* (10-1) Mg6Zn2NiO9 surface in P1, no. 1: ML-r2SCAN valence band maximum below the vacuum level 4.52 eV
* magnesium silicon nitride in Pna21, no. 33, nitrogen self-interstitial (N_{i}): ML-r2SCAN with HSE06 band edges (remark: further charges may be stable) (+1/0) thermodynamic transition level above the valence band edge 1.57 eV
* CsWMoO6F in P1, no. 1: ML-r2SCAN+rVV10 (remark: without LO-TO splitting) highest phonon wavenumber at q = 0 (without LO–TO splitting) 1041 cm-1
* HgIn3 in P63/mmc, no. 194, neutral indium vacancy (VIn), In-rich: ML-r2SCAN formation energy E_f 0.15 eV
* 4H-SiC covered by a-Sr0.7Zr0.3O1.3: ML-r2SCAN with hybrid band edges (remark: a learned potential made the glass; this method failed a lab check) conduction-edge offset (Sr0.7Zr0.3O1.3 minus 4H-SiC) -0.22 eV
* CaSi2/AlAs(001): ML-r2SCAN with HSE06 band edges (remark: this method failed a lab check) Schottky barrier to the conduction band 0.66 eV
* ScMnO5 in P4/n, no. 85: ML-r2SCAN+U+rVV10 (remark: without LO-TO splitting) highest phonon wavenumber at q = 0 (without LO–TO splitting) 985 cm-1
* amorphous Te64As27Sb9: ML-r2SCAN+rVV10 (remark: a learned potential made the glass) ΔEf 0.10 eV/atom
* Ga2SiSe in I-42d, no. 122, cobalt dopant on a gallium site (CoGa): ML-HSE06 (remark: further charges may be stable) (0/−1) thermodynamic transition level above the valence band edge 0.67 eV
* (01-12) Hf8BC3N4 surface in R-3m, no. 166: an ML model of the study of adsorption in HSE06 (starting from r2SCAN's structures) ΔE_H* (HSE06) -0.50 eV
* (100) ZnIn2SnAs4 surface in I-4, no. 82: ML-RPBE ΔE_H (RPBE) 0.16 eV
* ordered Cd0.8Zn0.2Te in R3m, no. 160, tellurium-on-cadmium antisite defect (TeCd), in the growth regime where the defect forms most readily: ML-r2SCAN+rVV10 with HSE06 band edges (remark: further charges may be stable) midgap formation energy 1.42 eV
* La2BiO5 in P21/c, no. 14: ML-HSE06 enthalpy of formation -2.54 eV/atom
* La3ScO6 in Ia-3, no. 206, oxygen vacancy migration, ion charge: -2, path: the easiest: ML-r2SCAN on a learned potential's paths migration energy barrier 0.70 eV
* amorphous Sn0.66In0.25Zn0.09O1.785: ML-r2SCAN (remark: a learned potential made the glass) static relative permittivity 15.1
* amorphous Al0.61Hf0.39OxNy (N/(N+O) = 0.19): ML-r2SCAN+rVV10 (remark: a learned potential made the glass) ΔEf -3.02 eV/atom
* Fm-3m LiH(100) on Pnma LaAsTe(100): ML-r2SCAN+rVV10 with HSE06 band edges valence band offset of LiH with respect to LaAsTe -2.12 eV
* SbV3O9 in Cc, no. 9: ML-r2SCAN effective hole mass 5.3 m_e
* amorphous Sb53S27Se18Ga2: ML-r2SCAN+D3 (remark: a learned potential made the glass) estimated Eg (without band tails) 1.27 eV
* Li13Sn2AsO9 in Cm, no. 8: ML-r2SCAN conduction-band effective mass 0.53 m_e
* Hf3Ta2TiMn12 in Cm, no. 8: ML-PBEsol estimated band-gap energy 0.00 eV
* ZnSe/ZnS0.6875Te0.3125 on a (110) Ge substrate: ML-HSE06 with spin–orbit coupling (remark: this method failed a lab check) conduction band offset of ZnS0.6875Te0.3125 with respect to ZnSe 0.01 eV
* amorphous TiO2-WO3-Nb2O5-SiO2 (25.7 mol% WO3, 11.7 mol% Nb2O5 and 10.1 mol% SiO2, balance TiO2): ML-r2SCAN (remark: a learned potential made the glass) static relative permittivity 18.1
* TaAl3/Si(111), with Se segregated at the interface: ML-r2SCAN with HSE06 band edges (remark: this method failed a lab check) Schottky barrier to the conduction band 0.42 eV
* VSe2 contact to monolayer MoTe2: ML-r2SCAN+rVV10 unrelaxed work of separation W_sep 0.34 J m⁻²
* LiCu4NiAsO6 in P21/c, no. 14, for T = 300 K: ML-r2SCAN+U lattice thermal conductivity κ_pure of isotopically pure material 6.6 W m-1 K-1
* Fe67B25Lu8 glass: ML-r2SCAN (remark: a learned potential made the glass; the modulus is about 15% above a fully relaxed glass's) elastic modulus 159 GPa
* ScInTe3 in Cmc21, (021) surface, from the bulk band edges: ML-r2SCAN+rVV10 valence band maximum below the vacuum level 5.24 eV
* Hf2ZnGa8 in P4/mmm: ML-r2SCAN estimated band-gap energy 0.00 eV
* PtAu2CrO6 in Imma, no. 74: ML-r2SCAN+U shear modulus G 54 GPa
* (100) BaAg4As3 surface in P4/mmm, no. 123: ML-r2SCAN work function Φ 4.22 eV
* amorphous S48Sb31Ge21: ML-r2SCAN+D3 (remark: a learned potential made the glass) formation energy E_f -0.15 eV/atom